# A fitted model's guesses for materials that may not exist (not calculations)

Calculations on LaGa2SnAu5 (Cmmm) with ML-r2SCAN meta-GGA yield a Debye temperature of 158 K. With ML-r2SCAN meta-GGA, we obtain for bazirite (BaO9Si3Zr) a Fröhlich electron-phonon coupling parameter for holes of 7.8. With ML-HSE06 hybrid DFT, we obtain for Ac2AuRb3S4 (R-3m) a volume per atom of 34.7 Å³ per atom. Calculations on Ir9NSb2 (I4mm) with ML-r2SCAN meta-GGA yield a density of states at the Fermi level with spin-orbit coupling of 0.469 per eV per atom. With ML-r2SCAN meta-GGA, we obtain for Ca2NiPdSn4 (Amm2) a modulus of hydrostatic compression of 62 GPa. With ML-r2SCAN meta-GGA, we obtain for Ba3In2O18Se6 (R-3c) an energy separation to the next conduction band of 0.08 eV. Calculations on Cl6Cs2CuNi (P-3m1) with ML-r2SCAN+U+rVV10 shifted to the HSE06 gap yield a refractive index at 589 nm (E ⊥ c) of 1.87. With ML-r2SCAN shifted to the HSE06 gap, we obtain for BiCaO6RuSr (Pc) a predicted excess of the optical onset over the energy gap of 0.104 eV.